ML estimates for real and hypothetical materials:

When amorphous Si49Hf32Mo19 oxide is calculated with ML-r2SCAN meta-GGA (remark: a learned potential made the glass), the static relative permittivity is 8.1.

When amorphous P54Ca46 oxide is calculated with ML-r2SCAN meta-GGA (remark: a learned potential made the glass), the static relative permittivity is 8.0.

When a-In$_{27}$As$_{14}$Ge$_{11}$Se$_{48}$ is calculated with ML-r2SCAN meta-GGA (remark: a learned potential made the glass), the static relative permittivity is 18.2.

When amorphous 68.1Al$_{2}$O$_{3}$–15.1CaO–16.8GeO$_{2}$ (mol%) is calculated with ML-r2SCAN meta-GGA (remark: a learned potential made the glass), the static relative permittivity is 9.0.

We ran ML-r2SCAN meta-GGA on amorphous 51.5In$_{2}$O$_{3}$–48.5HfO$_{2}$ (mol%) (remark: a learned potential made the glass) and found that its static relative permittivity is 17.4.

We ran ML-r2SCAN meta-GGA on amorphous Si20Ge13S59Te8 (remark: a learned potential made the glass) and found that its static relative permittivity is 5.99.

We ran ML-r2SCAN meta-GGA on amorphous 92.5TiO$_{2}$–7.5Bi$_{2}$O$_{3}$ (mol%) (remark: a learned potential made the glass) and found that its static relative permittivity is 33.2.

We ran ML-r2SCAN meta-GGA on a-Ge$_{20}$Ga$_{7}$Se$_{66}$Te$_{7}$ (remark: a learned potential made the glass) and found that its static relative permittivity is 9.7.